Output of a DFT surrogate for materials that may not exist (not first-principles results)

compound	functional	remark	result
amorphous Si₀.₄₉Ta₀.₃₃Y₀.₁₈OxNy (N/(N+O) = 0.4)	ML-HSE06 hybrid DFT	a learned potential made the glass	estimated band gap including tail states 3.55 eV
amorphous As₃₉Sb₅₅Ta₆	ML-HSE06 hybrid DFT	a learned potential made the glass	estimated electronic gap not counting tail states 1.38 eV
amorphous Si₀.₈₇Mg₀.₁₃OxNy (N/(N+O) = 0.06)	ML-r2SCAN meta-GGA	a learned potential made the glass	estimated band gap including tail states 4.18 eV
amorphous Ge₃₉Se₄₇Si₁₄	ML-HSE06 hybrid DFT	a learned potential made the glass	estimated electronic gap not counting tail states 1.85 eV
amorphous La67Al26Si7 oxide	ML-r2SCAN meta-GGA	a learned potential made the glass	estimated band gap including tail states 4.05 eV
amorphous Si₀.₄₅La₀.₃₉Ti₀.₀₈Y₀.₀₈O₁.₇₆₅	ML-HSE06 hybrid DFT	a learned potential made the glass	estimated band gap including tail states 5.06 eV
amorphous Si54Ac39Sc7 oxide	ML-HSE06 hybrid DFT	a learned potential made the glass	estimated band gap including tail states 5.69 eV
amorphous As95Al5 oxide	ML-HSE06 hybrid DFT	a learned potential made the glass	estimated band gap including tail states 4.38 eV